Calculated results with some random noise added

approximate HSE predicts that C on Si's site next to C on Si's site in 4H-SiC (P63mc) has an E_bind for neutral defects (> 0 is attractive) of -0.03 eV. approximate HSE gives a germanium substitutional next to chlorine in an interstitial position in Si-I an E_bind for (Ge_Si–Cl_i)⁰ from Ge_Si⁰ + Cl_i⁰ (> 0 is attractive) of 0.25 eV. approximate HSE gives oxygen-site fluorine next to oxygen-site nitrogen in monoclinic HfO2 an E_bind for (F_O–N_O)³⁺ from F_O⁺ + N_O²⁺ (> 0 is attractive) of 0.15 eV.